Machine-learning estimates, not calculations

Crystal & Space group & System & Theory & Remark & Result \\
\hline
monoclinic O2Zr & - & fluorine–phosphorus defect pair (FO–PZr) & surrogate hybrid DFT (HSE06) & - & association energy for Fermi level at the host's own trapped hole's level (> 0 is attractive) 0 eV \\
CaF2 & Fm-3m & carbon–oxygen defect pair (C_i–O_i) & estimated hybrid DFT (HSE06) & shallow levels aren't counted & triple donor level (2+/3+) above E_v 2.26 eV \\
monoclinic HfO2 & P21/c & N on O's site next to Ni on Hf's site & ML-hybrid DFT (HSE06) & shallow levels aren't counted & triple donor level (2+/3+) above E_v 1.29 eV \\
α-Al2O3 & R-3c & Zr on Al's site next to interstitial Cr & ML-predicted hybrid DFT (HSE06) & shallow levels aren't counted & donor level (0/+) above E_v 5.86 eV \\
bixbyite In2O3 & Ia-3 & interstitial manganese diffusion, q = +4 & surrogate DFT (r2SCAN) & - & migration barrier 1.33 eV \\
SiC & F-43m & P migration by the interstitial mechanism, 3C, charge +3 & ML-predicted hybrid DFT (HSE06) & - & migration barrier 2.49 eV \\
alpha-SnO & P4/nmm & Re on Sn's site next to Ti on Sn's site & estimated hybrid DFT (HSE06) & - & association energy for neutral pair from neutral constituents (> 0 is attractive) 0.07 eV \\
rutile O2Sn & - & phosphorus–tungsten defect pair (PSn–WSn) & surrogate hybrid DFT (HSE06) & - & association energy for (P_Sn–W_Sn)²⁺ formed from P_Sn⁺ + W_Sn⁺ (> 0 is attractive) 0 eV \\
rutile O2Ti & - & germanium–tantalum defect pair (GeTi–TaTi) & surrogate hybrid DFT (HSE06) & - & association energy for (Ge_Ti–Ta_Ti)⁰ formed from Ge_Ti⁰ + Ta_Ti⁰ (> 0 is attractive) -0.05 eV \\
α-quartz GeO2 & P3121 & interstitial boron diffusion, q = +1 & surrogate hybrid DFT (HSE06) & - & migration barrier 1.79 eV \\
wurtzite BeO & P63mc & interstitial barium diffusion, q = +2 & ML-DFT (r2SCAN) & - & migration barrier 1.69 eV \\
diamond-cubic Ge & Fd-3m & interstitial Cr next to interstitial Li & estimated hybrid DFT (HSE06) & - & association energy for (Cr_i–Li_i)⁺ formed from Cr_i⁰ + Li_i⁺ (> 0 is attractive) 0.41 eV \\
zinc-blende GeSi & - & nitrogen–beryllium defect pair (N_Ge–Be_i), atomically ordered alloy & ML-estimated hybrid DFT (HSE06) & - & association energy for (N_Ge–Be_i)⁺ formed from N_Ge⁺ + Be_i⁰ (> 0 is attractive) 1.73 eV \\
β-Ga2O3 & C2/m & interstitial iodine diffusion, q = -1 & ML-predicted DFT (r2SCAN) & - & migration barrier 0.74 eV \\
TaN & P-6m2 & Na migration by the vacancy mechanism, WC-type, on Ta's site, paired with a vacancy of Ta & ML-estimated DFT (r2SCAN) & - & migration barrier 3.95 eV \\
CuAu-I ordered InGaAs2 & P-4m2 & Ba on In's site next to Ta on In's site, an ordered alloy & ML-hybrid DFT (HSE06) & - & association energy for E_F = E_v + E_g/2 (> 0 is attractive) 0.63 eV \\
hexagonal La2O3 & P-3m1 & Cu on La's site next to Sn on La's site & ML-predicted hybrid DFT (HSE06) & - & association energy for (Cu_La–Sn_La)⁻ formed from Cu_La²⁻ + Sn_La⁺ (> 0 is attractive) 0.58 eV \\
diamond cubic Si & Fd-3m & interstitial Si next to interstitial vanadium (V, which isn't a vacancy) & surrogate hybrid DFT (HSE06) & shallow levels aren't counted & donor level (0/+) above E_v 0.78 eV \\
α-quartz O2Si & P3221 & germanium–niobium defect pair (GeSi–NbSi) & ML-estimated hybrid DFT (HSE06) & - & association energy for (Ge_Si–Nb_Si)⁺ formed from Ge_Si⁰ + Nb_Si⁺ (> 0 is attractive) 0 eV \\
OZn & - & lanthanum–hydrogen defect pair (La_Zn–H_i) & ML-hybrid DFT (HSE06) & - & association energy for (La_Zn–H_i)⁰ formed from La_Zn⁺ + H_i⁺ + 2 e⁻ (> 0 is attractive) -0.22 eV \\
AsGa & - & tin–beryllium defect pair (Sn_Ga–Be_i) & estimated hybrid DFT (HSE06) & - & association energy for neutral pair from neutral constituents (> 0 is attractive) 0.22 eV \\
HfZrO4 & Pc & Li on Hf's site next to N on O's site, an ordered alloy & ML-predicted hybrid DFT (HSE06) & - & association energy for (Li_Hf–N_O)²⁺ formed from Li_Hf⁻ + N_O³⁺ (> 0 is attractive) 3.93 eV \\
2H-WS2 & P63/mmc & Be on W's site next to C on S's site & estimated hybrid DFT (HSE06) & - & association energy for (Be_W–C_S)⁻ formed from Be_W⁻ + C_S⁰ (> 0 is attractive) 0.59 eV \\
zinc-blende SZn & - & titanium–vacancy defect pair (TiZn–VZn) & ML-hybrid DFT (HSE06) & shallow levels aren't counted & transition level (0/2+) above E_v 0.21 eV \\
hafnon (HfO4Si) & - & boron–cadmium defect pair (BSi–CdHf) & surrogate hybrid DFT (HSE06) & - & association energy for (B_Si–Cd_Hf)⁺ formed from B_Si⁺ + Cd_Hf⁰ (> 0 is attractive) 0.82 eV \\
AlN & - & lithium–tin defect pair (LiAl–SnAl) & ML-estimated hybrid DFT (HSE06) & shallow levels aren't counted & acceptor level (−/0) above E_v 1.34 eV \\
beta-N4Si3 & - & vacancy–oxygen defect pair (V_N–O_i) & estimated hybrid DFT (HSE06) & - & association energy for neutral pair from neutral constituents (> 0 is attractive) 3.62 eV \\
2H-MoS2 & P63/mmc & Ge on Mo's site next to Ti on Mo's site & ML-estimated hybrid DFT (HSE06) & - & association energy for (Ge_Mo–Ti_Mo)²⁻ formed from Ge_Mo⁻ + Ti_Mo⁻ (> 0 is attractive) -0.08 eV \\
TeZn & - & interstitial tantalum diffusion, q = +2 & ML-DFT (r2SCAN) & - & migration barrier 1.62 eV \\
GaN & - & barium–tantalum defect pair (BaGa–TaGa) & ML-hybrid DFT (HSE06) & shallow levels aren't counted & donor level (0/+) above E_v 3.01 eV \\
bixbyite O3Sc2 & Ia-3 & chlorine–vacancy pair moving on the oxygen sublattice, q = +1 & ML-predicted hybrid DFT (HSE06) & - & migration barrier 3.08 eV \\
tetragonal O3SrTi & - & boron–lanthanum defect pair (BTi–LaSr) & surrogate hybrid DFT (HSE06) & - & association energy for (B_Ti–La_Sr)⁰ formed from B_Ti⁻ + La_Sr⁺ (> 0 is attractive) -0.02 eV \\